Machine-learning estimates, not calculations

1. P-6m2 WC(11-20) deposited on C2/m TaSb$_2$(001): surrogate r2SCAN+rVV10 work of separation 4.8 J/m^2
2. P6$_3$/mmc Dy(10-10) deposited on P-6m2 WC(11-20): surrogate r2SCAN+rVV10 work of separation 3.7 J/m^2